ML-r2SCAN gives crystalline Ca<sub>3</sub>Zn/amorphous Al<sub>2</sub>O<sub>3</sub>, with 2 interfacial O atoms per nm² (remark: a learned potential made the glass; this method failed a lab check) an effective work function of 3.20 eV. ML-r2SCAN gives largely disordered LaPt/amorphous Al<sub>2</sub>O<sub>3</sub> (remark: a learned potential made the glass; this method failed a lab check) an effective work function of 3.32 eV. ML-r2SCAN predicts that crystalline Pt3YC4 on amorphous HfO2 (remark: a learned potential made the glass; this method failed a lab check) has an effective work function of 4.07 eV. ML-r2SCAN predicts that Ir<sub>3</sub>Sb/amorphous ZrO<sub>2</sub> (remark: a learned potential made the glass; this method failed a lab check) has an effective work function of 4.75 eV. ML-r2SCAN gives Zr<sub>3</sub>Ga/amorphous HfO<sub>2</sub> (remark: a learned potential made the glass; this method failed a lab check) an effective work function of 3.51 eV. ML-r2SCAN gives crystalline HfWN<sub>2</sub>/amorphous Al<sub>2</sub>O<sub>3</sub> (remark: a learned potential made the glass; this method failed a lab check) an effective work function of 4.66 eV. ML-r2SCAN predicts that Au<sub>3</sub>Pd/amorphous ZrO<sub>2</sub>, with 4.5 interfacial O atoms per nm² (remark: a learned potential made the glass; this method failed a lab check) has an effective work function of 6.11 eV. ML-r2SCAN predicts that crystalline Hf<sub>3</sub>AlC<sub>4</sub>/amorphous ZrO<sub>2</sub>, with 7 interfacial O atoms per nm² (remark: a learned potential made the glass; this method failed a lab check) has an effective work function of 3.78 eV. ML-r2SCAN gives crystalline NbZrC<sub>2</sub>/amorphous ZrO<sub>2</sub> (remark: a learned potential made the glass; this method failed a lab check) an effective work function of 3.97 eV. ML-r2SCAN predicts that crystalline In<sub>3</sub>Tc/amorphous HfO<sub>2</sub> (remark: a learned potential made the glass; this method failed a lab check) has an effective work function of 4.07 eV. ML-r2SCAN predicts that Pb3Sb on amorphous SiO2 (remark: a learned potential made the glass; this method failed a lab check) has an effective work function of 3.90 eV. ML-r2SCAN predicts that AgCd on amorphous HfO2 (remark: a learned potential made the glass; this method failed a lab check) has an effective work function of 3.89 eV.